Predictions of a model fitted to DFT for possibly hypothetical materials (not simulated directly):

1. Lu₃Mg₂In₈Ni intermetallic (No. 139): ML-r2SCAN perceptual lightness L* 84
2. Cu₃SbIn₂ (No. 123): ML-r2SCAN perceptual lightness L* 89
3. Zn₂Mn intermetallic (No. 62): ML-r2SCAN perceptual lightness L* 81
4. Hf₅InBi₃ intermetallic (No. 166): ML-r2SCAN perceptual lightness L* 77
5. Tm2PdIn (P4/mmm): ML-r2SCAN perceptual lightness L* 76
6. HfNi6Sb (P4/mmm): ML-r2SCAN perceptual lightness L* 81
7. Hf₃SbAs (No. 63): ML-r2SCAN perceptual lightness L* 76
8. SrAg₄Zn intermetallic (No. 65): ML-r2SCAN perceptual lightness L* 92
9. dichromium carbide (No. 60): ML-r2SCAN perceptual lightness L* 79
10. Ta3Pt (P4/mmm): ML-r2SCAN perceptual lightness L* 82
11. La₂Rh₂Al intermetallic (No. 71): ML-r2SCAN perceptual lightness L* 75
12. Y₄Hf₆SN₂ (No. 215): ML-r2SCAN perceptual lightness L* 75
13. Ba₅Zn₄Ga intermetallic (No. 123): ML-r2SCAN perceptual lightness L* 83
14. Y₇Zn₅Hg₂Pt₂ intermetallic (No. 187): ML-r2SCAN perceptual lightness L* 78
15. Sr₂AgZn intermetallic (No. 123): ML-r2SCAN perceptual lightness L* 73
16. O₂NiRh₃ (No. 166): ML-r2SCAN perceptual lightness L* 83
17. Sr₄Ag₂C (strontium silver carbide) (No. 141): ML-r2SCAN perceptual lightness L* 74
18. Sc₂MgAu₂ intermetallic (No. 71): ML-r2SCAN perceptual lightness L* 78
19. CaAl₂Sn₂ intermetallic (No. 164): ML-r2SCAN perceptual lightness L* 78
20. IrAu₃Ga₄ intermetallic (No. 146): ML-r2SCAN perceptual lightness L* 81
21. Sr₂HfPt₇P₃ (strontium hafnium platinum phosphide) (No. 119): ML-r2SCAN perceptual lightness L* 75
22. chromium diarsenide (No. 58): ML-r2SCAN perceptual lightness L* 75
23. SrMgCoPd₅ intermetallic (No. 34): ML-r2SCAN perceptual lightness L* 80
24. Y₂Ni₃Zn₂ intermetallic (No. 11): ML-r2SCAN perceptual lightness L* 80